Surrogate-model predictions

Crystal, Symmetry, Case, Theory, Remark, Result
HfO2, Pca21, Lu on Hf's site next to Sr on Hf's site, ML-estimated HSE, shallow levels aren't counted, ε(+/0) − E_v 0.58 eV
Al2O3, C2/m, "vacancy-mediated As diffusion on the O sublattice, θ-phase, -1 charge state", estimated HSE, -, migration barrier 4.32 eV